Rough figures, taken from calculations and perturbed at random

At the approximate HSE06 level, C on O's site next to Ta on Hf's site in polar orthorhombic HfO2 shows a binding energy (positive if they attract) (C_O(-2) + Ta_Hf(+1) → C_O–Ta_Hf(-1)) of 1.51 eV. At the approximate HSE06 level, the Zr vacancy beside a Hf_Zr substitution in monoclinic ZrO2 (remark: the host may rearrange around Hf_Zr–v_Zr(0); Hf_Zr–v_Zr can rearrange into a lower defect; the host may rearrange around v_Zr(0); v_Zr can rearrange into a lower defect) shows an energy gain upon Hf_Zr(0) + v_Zr(0) → Hf_Zr–v_Zr(0) of 0.08 eV.